Surrogate-model predictions for known or invented materials (not first-principles results).

[ML-r²SCAN] Zn8Ni in I4/mmm: R at λ = 633 nm = 74.9 %
[ML-r²SCAN] SrCaO3 in C2/c: Young's modulus of elasticity = 117 GPa
[ML-r²SCAN] Au2CuMgSr in Imm2: lowest plasmon energy = 8.6 eV
[ML-r²SCAN+U+rVV10] Mn3Rb2K4Br14 in P3: electronic DOS at the Fermi energy = 0.275 per eV per atom
[ML-r²SCAN] In2Zn2La in I4/mmm: Drude plasma energy (maximum over directions) = 5.08 eV
[ML-HSE06] MgWO4·H2O(100) surface in P-1, from the bulk band edges: conduction band minimum below the vacuum level = 2.31 eV
[ML-r²SCAN+rVV10] Mo6MnTe6 in C2/m: Young's modulus of elasticity = 52 GPa
[ML-r²SCAN] AuNbTi3Ge7 in C2: crystal density = 8.06 g/cm^3
[ML-r²SCAN+U shifted to the HSE06 gap] BeMn3CaP2O10 in P-1: double refraction for 589 nm light = 0.0147
[ML-HSE06+SOC] CdSTe (Te fraction 0.25)/CdSSe (Se fraction 0.375) heterostructure, coherently strained to (110)-oriented AlP: estimated band gap of CdS0.625Se0.375 = 1.40 eV
[ML-r²SCAN] GaV4C2Ge in P-6m2: second-order elastic constant C12 = 107 GPa
[ML-r²SCAN] Ba2LaAu9 in R-3m: imaginary dielectric function ε2 (interband only) at 5 eV = 6.08
[ML-r²SCAN] HfInB in C2/m: magnetic moment = 0.000 Bohr magnetons per atom
[ML-r²SCAN] Al2GaP3 in Cmc2_1: c-axis electron effective mass = 0.47 m_e
[ML-r²SCAN] MoSi in Pnma: Young's modulus of elasticity = 319 GPa
[ML-r²SCAN] Sr5Ga6 in Cmmm: color coordinate L* = 72.9
[ML-r²SCAN] Ni17Fe15 in R-3m: spin polarisation of the current = 81 %
[ML-r²SCAN+rVV10] hexagonal Co (0001) grown on Ag3Sn (001): Φ(Co) − Φ(Ag3Sn) = 0.64 eV
[ML-r²SCAN] BiHgSrNa in F-43m: largest piezoelectric energy harvesting (PEH) figure of merit = 0.00 GPa
[ML-r²SCAN] Al4GaIr3La2 in P-4m2: average interband dielectric loss factor ε″ over the 800–2500 nm band = 38.0
[ML-HSE06] GaBr3 in P2_1/c: bandgap calculated with spin–orbit coupling (SOC) = 4.19 eV
[ML-r²SCAN+rVV10 and r²SCAN] AlInTe3 in Cc: absolute value of the hydrostatic piezoelectric modulus dh = 2.60 pC/N
[ML-r²SCAN] Al8Fe3Co4Cu5Rh6 in Imma: imaginary dielectric function ε2 (interband only) at 1 eV = 35.4
[ML-r²SCAN+rVV10] Zr2Pt(NH3)2(CN)6 in P2_1: electron DOS effective mass = 5.2 m_e
[ML-r²SCAN+rVV10] amorphous silicon titanium aluminum boron oxide (Si0.56Ti0.15Al0.15B0.14O1.855) (remark: a learned potential made the glass): average bond length = 1.653 angstrom
[ML-r²SCAN+rVV10] Ti3SiC2 (0001) grown on Ge4As2Te7 (0001): dipole-induced potential shift at the interface = 0.58 eV
[ML-r²SCAN+rVV10] Rb2ZnCl4 (001) grown on Ga2AsP (100) [zincblende (110)]: shortest nearest-neighbour distance across the interface = 2.50 angstrom
[ML-r²SCAN+SOC] Ga5Tl3O12 in Pc: spin-orbit-induced spin splitting in the valence band = 1.24 meV
[ML-r²SCAN] Sm7Zr4Ge8SbRh7 in P6_3/mmc: opaque-surface solar absorptance α_sol = 49.3 %
[ML-r²SCAN] In3Cu2Sc3 in Pnma: 400–700 nm absorption cross section per volume of a sphere in water in the small-particle limit = 17.1 μm²/μm³
[ML-r²SCAN shifted to the HSE06 gap] TlCuSe2Ge2 in P2_1/m: Δn (long-wavelength limit) = 0.37
[ML-r²SCAN] ScInSb2O8 in I-4m2: specific heat at constant volume at 298 K = 0.423 kJ/(kg K)